formula & space group & method & remark & result \\
\hline
Nb₄Ag₂CaO₁₂ & P6₃ & ML-r2SCAN & without LO-TO splitting & highest-frequency Γ mode without LO–TO splitting 883 cm-1 \\
Ir(111) in contact with Ta₂O₅(100) & - & ML-r²SCAN+rVV10 & this method failed a lab check & ideal work of separation 1.14 J/m² \\